Rough figures, taken from calculations and perturbed at random

When the complex formed by a Lu-on-Hf substitution and a N-on-O substitution in monoclinic hafnium oxide (No. 14) is calculated with approximate HSE06 (remark: the host may rearrange around Lu_Hf–N_O(+3)), the complex binding energy (Lu_Hf′ + N_O^{••••} → (Lu_Hf–N_O)^{•••}, > 0 is attractive) is 1.45 eV.

We ran approximate HSE06 on the complex formed by Ga on a lattice site and Cr at an interstitial site in Si (silicon) and found that its complex binding energy (Ga_Si′ + Cr_i^{•} → (Ga_Si–Cr_i)^{×}, > 0 is attractive) is 0.59 eV.

When the complex formed by a Nb-on-Zr substitution and the O vacancy in monoclinic zirconia is calculated with approximate HSE06, the (−/2−) CTL above the VBM is 5.23 eV.

When S on O's site next to interstitial Li in wurtzite ZnO (P63mc) is calculated with approximate HSE06, the complex binding energy (S_O^{×} + Li_i^{•} → (S_O–Li_i)^{•}, > 0 is attractive) is 0.17 eV.

We ran approximate HSE06 on the complex formed by a Ta-on-Sn substitution and the Sn vacancy in rutile tin dioxide (No. 136) (remark: Ta_Sn–v_Sn(+1) can rearrange into a lower defect; the host may rearrange around Ta_Sn–v_Sn(+1); the host may rearrange around Ta_Sn–v_Sn(0); Ta_Sn–v_Sn can rearrange into a lower defect) and found that its (+/0) CTL above the VBM is 1.76 eV.

We ran approximate HSE06 on Si on Ga's site next to Zr on Ga's site in beta-Ga2O3 (C2/m) and found that its complex binding energy (Si_Ga^{•} + Zr_Ga^{•} → (Si_Ga–Zr_Ga)^{••}, > 0 is attractive) is 0.05 eV.

We ran approximate HSE06 on Hf on Si's site next to O on N's site in beta-Si3N4 (P63/m) (remark: the host may rearrange around Hf_Si–O_N(-1)) and found that its (+/−) CTL above the VBM is 4 eV.

We ran approximate r²SCAN on Al migration by the interstitial mechanism in HfSiO4 (I41/amd) (zircon-type, charge +1) and found that its E_m (3D) is 1.94 eV.